Estimates for ideal, clean interfaces

Calculations on a cubic LaMg(111)/cubic FeNi3(111) junction with ML-r2SCAN+rVV10 yield a work of separation of 2.9 J/m2.
With ML-r2SCAN+rVV10, we obtain for an orthorhombic BaPd(010)/orthorhombic RuSb2(110) junction (remark: this method failed a lab check: work of separation) a work of separation of 1.5 J/m2.